These calculated values have been blurred a little, so none is exact.

Method: approximate HSE06+SOC; property: hole barrier from the first layer into the second; structure: In0.1875Ga0.8125As0.75P0.25/Al0.875Ga0.125As (substrate: AlAs0.6875P0.3125(001)); value: 0.59 eV.
With approximate r²SCAN with HSE06 band edges, the electron barrier for ScPd2Ga on BAs(110) (remark: this method failed its lab check) is about 2.1 eV.
Next is a NiAl(110) coating on Ca-terminated CaSnO3(010) (orthorhombic perovskite type) (remark: this method failed its lab check), where approximate r²SCAN+rVV10 puts the work of separation at about 1.08 J/m².
With the approximate HSE functional, the binding energy (positive if they attract) (between neutral defects) for N on O's site next to a vacancy of O in β-Ga2O3 (C2/m) works out to about 1.0 eV.
Modelling S_Ge at the GaAs/Ge(001) heterointerface (incorporated dose: 0.78x10^14 at/cm2) with approximate r²SCAN, one finds that the shift of the band offsets (GaAs less Ge) is 0.20 eV.
At the approximate r²SCAN level, the energy relative to the main interface site (as an interstitial, in the interface) for interstitial H at the In0.5Ga0.5As/InP(001) interface (incorporated dose: 1.43x10^14 at/cm2) is 0.02 eV.
Entry for the O-Si pair (OP–SiGa) in gallium monophosphide (GaP) (remark: O_P–Si_Ga(-2) has rearranged away from the named sites): approximate HSE transition level above valence band (0/-2) = 2.48 eV.
Based on approximate r²SCAN+rVV10 with HSE06 band edges, the electron barrier for a Cr(110) coating on Si3N4(10−10) (β-silicon nitride structure) is estimated at about 3.50 eV.
The approximate r²SCAN+rVV10 work of separation for an Os(0001) coating on ZrO2(101) (tetragonal zirconia structure) (remark: this method failed a lab check: a work of adhesion's change between two substrates) is about 1.66 J/m².
For tin sitting on aluminum or indium sites where the In0.5Al0.5As layer meets the underlying InP(001) (incorporated dose: 1.43x10^14 at/cm2), the energy relative to the main interface site (in place of In, in the seventh atomic layer of InP) expected from approximate r²SCAN is 0.12 eV.
The entry for tetragonal PdS(110) deposited on cubic C(111) records the approximate r²SCAN+rVV10 with HSE06 band edges valence offset (film less substrate) as about 1.1 eV.
Applied to single-layer PdS2 in contact with Tl(0001), approximate r²SCAN+rVV10 gives the unrelaxed work of separation as 0.07 J/m².
